Machine-learning estimates for real and hypothetical materials

ML-r2SCAN run on WZn on amorphous HfO2 (remark: a learned potential made the glass) finished: work of adhesion W_ad for rigid separation = 1.26 J m-2
ML-r2SCAN run on Pt₃Be gate electrode on amorphous HfO₂, with 2 O/nm² at the interface (remark: a learned potential made the glass) finished: work of adhesion W_ad for rigid separation = 2.62 J m-2
ML-r2SCAN run on Bi₃Ni gate electrode on amorphous Al₂O₃, with 4.5 O/nm² at the interface (remark: a learned potential made the glass) finished: work of adhesion W_ad for rigid separation = 1.67 J m-2
ML-r2SCAN run on crystalline Zr3MoN4 on amorphous HfO2 with 4.5 O/nm² between them (remark: a learned potential made the glass) finished: work of adhesion W_ad for rigid separation = 4.97 J m-2
ML-r2SCAN run on Fe₃Al gate electrode on amorphous Al₂O₃, with 2 O/nm² at the interface (remark: a learned potential made the glass) finished: work of adhesion W_ad for rigid separation = 2.15 J m-2
ML-r2SCAN run on Ba₃Y gate electrode on amorphous ZrO₂ (remark: a learned potential made the glass) finished: work of adhesion W_ad for rigid separation = 3.31 J m-2
ML-r2SCAN run on crystalline Cr₃W gate electrode on amorphous HfO₂ (remark: a learned potential made the glass) finished: work of adhesion W_ad for rigid separation = 3.09 J m-2
ML-r2SCAN run on Ir₃Ta gate electrode on amorphous HfSiO₄ (remark: a learned potential made the glass) finished: work of adhesion W_ad for rigid separation = 1.40 J m-2